Cs2LiZn(SCN)5 (space group Pmn21) / ML-r2SCAN shifted to the HSE06 gap / direct absorption coefficient at 589 nm: 0.0 per μm
ZnTaAg (space group P4/nmm) / ML-r²SCAN / daylight transmittance of a 10 nm film: 19.8 %
SrAg2GeSb2 (space group Pbam) / ML-r2SCAN+rVV10 / optical reflectivity R at 633 nm: 50.7 %
Ta2C(0001) (P-3m1) deposited on Ba2PbO4(001) (I4/mmm) / ML-r2SCAN+rVV10 with HSE06 band edges (remark: this method failed a lab check) / p-type Schottky barrier: 2.73 eV
Sr2CrF6 (space group Cmce) / ML-r²SCAN / C33: 108 GPa
LaYCuZn (space group P4mm) / ML-r²SCAN / N(E_F): 0.74 per eV per atom
Ca2Ag4NiAl3 (space group P-4m2) / ML-r²SCAN / volume-specific absorption cross-section σ_abs/V of a small sphere in H₂O (700–1350 nm): 3.51 μm²/μm³
Eu2MgVO6 (space group C2/m) / ML-r²SCAN / √⟨v_F²⟩: 0.537 ×10⁵ m/s